Output of a DFT surrogate for real and hypothetical materials (not first-principles results):

ML-r2SCAN run on In2FeCoNi4Mo2 (I4/mmm, tetragonal) finished: density of states at the Fermi energy = 0.6 per eV per atom
ML-r2SCAN+rVV10 shifted to the HSE06 gap run on Ag(SnF2)2(PF6) (I4/mcm, tetragonal) finished: RI at 589 nm = 1.6
ML-r2SCAN run on Sc12Te2C4Se3S3 (C2/m, monoclinic) finished: daylight transmittance of a 10 nm film = 50 %
ML-r2SCAN+rVV10 run on Ba9Sr3FeSb3C4 (Pnma), at 300 K finished: isochoric volumetric heat capacity = 1.1 MJ/(m³ K)
ML-r2SCAN+rVV10 run on BeGa2Se2S2 (C2, monoclinic) finished: mean atomic volume = 21 Å³ per atom
ML-r2SCAN+rVV10 run on Bi2AsSe (I4_1md, tetragonal) finished: crystal binding energy relative to isolated atoms = 2.8 eV per atom
ML-r2SCAN+rVV10 shifted to the HSE06 gap run on CsNaSe (C2/m) finished: birefringence in the long-wavelength limit = 0.027
ML-r2SCAN+rVV10 shifted to the HSE06 gap run on Si8H38C17Cl2O14 (P1) finished: threshold energy for direct absorption of 1 per micrometer = 6.5 eV